{"formula": "aluminum metaphosphate", "sg": "P2_1/c", "case": "(0 1 1)-oriented surface, from the bulk band edges", "xc": "ML-r2SCAN meta-GGA", "ionization potential [eV]": 8.7}
{"formula": "InP/MgS0.25Se0.5625Te0.1875 heterojunction on Zn0.375Cd0.625Se(001)", "xc": "ML-HSE06 with spin–orbit coupling", "remark": "this method failed a lab check", "hole barrier from the first layer into the second [eV]": 0.8}
{"formula": "Zr2NiIn", "sg": "P4/mmm", "xc": "ML-r2SCAN meta-GGA", "plasma frequency [eV]": 3.6}
{"formula": "S0.63As0.23Ge0.09Sb0.05 glass", "xc": "ML-r2SCAN+D3", "remark": "a learned potential made the glass", "estimated gap without tail states [eV]": 2.2}
{"formula": "C27F20Br2O3", "sg": "P1", "xc": "ML-r2SCAN+rVV10", "hole mass [m_e]": 10}
{"formula": "Fm-3m MgO(100)/I-42d CuGaSe2(101)", "xc": "ML-r2SCAN+rVV10", "remark": "this method failed a lab check", "work of separation [J/m²]": 0.3}
{"formula": "Mg(0001) on Zr-ended SrZrO3(010) (orthorhombic perovskite structure)", "xc": "ML-r2SCAN+rVV10", "remark": "this method failed a lab check", "work of separation [J/m²]": 0.9}
{"formula": "Al0.63Ti0.23Y0.14O1.62 glass", "xc": "ML-r2SCAN+rVV10", "remark": "a learned potential made the glass", "density [g/cm³]": 3.7}
{"formula": "amorphous SiO2/HfO2 stack with an oxide layer whose cations are 75% samarium and 25% titanium", "xc": "ML-r2SCAN meta-GGA", "remark": "a learned potential made the glass; this method failed a lab check; the HfO2 is largely crystalline", "threshold shift [V]": -0.36}
{"formula": "Si(110) contacted by ErAu2, with S segregated at the interface", "xc": "ML-r2SCAN meta-GGA", "interface energy [J/m²]": 0.5}
{"formula": "SrB2Te4", "sg": "R-3m", "xc": "ML-r2SCAN+rVV10", "hole mass [m_e]": 0.8}
{"formula": "Te0.58S0.26Ge0.16 glass", "xc": "ML-r2SCAN+rVV10", "remark": "a learned potential made the glass", "Young's modulus [GPa]": 19}
{"formula": "CuLiSeS", "sg": "I2_12_12_1", "xc": "ML-r2SCAN meta-GGA", "mean lattice thermal conductivity with one isotope of each element at 300 K by the Boltzmann equation in r2SCAN [W/(m K)]": 4}
{"formula": "HoMnPS", "sg": "P-3m1", "xc": "ML-HSE06 hybrid DFT", "remark": "4f levels left out", "estimated band gap [eV]": 1.3}
{"formula": "amorphous C93B7 at 3.389 g/cm³", "xc": "ML-r2SCAN+rVV10", "remark": "a learned potential made the glass", "formation energy [eV/atom]": 0.6}
{"formula": "amorphous Si95N5 at 2.324 g/cm³", "xc": "ML-r2SCAN+rVV10", "remark": "a learned potential made the glass", "formation energy [eV/atom]": 0.2}
{"formula": "amorphous Si62Al15Ba14Mg9 oxynitride with 50% N", "xc": "ML-r2SCAN+rVV10", "remark": "a learned potential made the glass", "formation energy [eV/atom]": -2.1}
{"formula": "Ca3Hf16CuRh20", "sg": "Ccce", "xc": "ML-r2SCAN meta-GGA", "estimated band gap [eV]": 0.0}
{"formula": "Li2Cu3Pt", "sg": "R-3m", "case": "(0001)-oriented surface", "xc": "ML-DFT (PBEsol)", "work function [eV]": 3.7}
{"formula": "R3m NiS(11-20)/Fm-3m Fe3Al(110), lattice match 2", "xc": "ML-r2SCAN+rVV10", "remark": "this method failed a lab check", "work of separation [J/m²]": 2.9}
{"formula": "Ca5Ga6O14", "sg": "Cmc2_1", "case": "Cu-for-Ga substitution (CuGa)", "xc": "an ML model of the study of a defect (r2SCAN, against HSE06's band edges)", "remark": "further charges may be stable", "defect's formation energy in mid-gap, under the growth that favours it [eV]": 1.2}
{"formula": "Cs2Zn3Te2S2", "sg": "Ima2", "case": "(010) surface", "xc": "ML-RPBE", "adsorption energy of H by RPBE [eV]": 1.6}
{"formula": "In0.1875Al0.625Ga0.1875N/In0.1875Al0.375Ga0.4375N on ZnO(0001)", "xc": "ML-HSE06 with spin–orbit coupling", "remark": "this method failed a lab check", "electron barrier from the first layer into the second [eV]": -0.3}
{"formula": "Cs2Cu2MgCl6", "sg": "P2_1/m", "xc": "ML-r2SCAN+rVV10", "formation energy [eV/atom]": -1.7}
{"formula": "P-3m1 CaMg2N2(0001)/Pnna BiTaO4(110)", "xc": "ML-r2SCAN+rVV10", "remark": "this method failed a lab check", "work of separation [J/m²]": 1.5}
{"formula": "V3W", "sg": "Fm-3m", "case": "(111) surface", "xc": "ML-r2SCAN meta-GGA", "surface energy [J/m2]": 3.0}
{"formula": "silicon carbide", "sg": "P3m1", "case": "Sn-for-Si substitution (SnSi)", "xc": "an ML model of the study of a defect (r2SCAN, against HSE06's band edges)", "remark": "further charges may be stable", "defect's formation energy in mid-gap, under the growth that favours it [eV]": 2.6}
{"formula": "V6C2N", "sg": "P-3m1", "case": "(10-10)-oriented surface", "xc": "ML-r2SCAN meta-GGA", "work function [eV]": 3.6}
{"formula": "CsNbSeS2", "sg": "Cmc2_1", "case": "(1 0 0)-oriented surface", "xc": "ML-r2SCAN+rVV10", "surface energy [J/m2]": 0.2}
{"formula": "Sb(0001) on YTaO4(010) (M′-fergusonite structure)", "xc": "ML-r2SCAN+rVV10", "remark": "this method failed a lab check", "work of separation [J/m²]": 0.3}
{"formula": "LiPdAs", "sg": "P6_3/mmc", "case": "neutral Pd vacancy (VPd), palladium chemical potential at its upper limit", "xc": "ML-r2SCAN meta-GGA", "formation energy [eV]": 0.9}
{"formula": "NbSn2 on Si(111), with segregated Pt", "xc": "ML-r2SCAN meta-GGA", "interface energy [J/m²]": 0.4}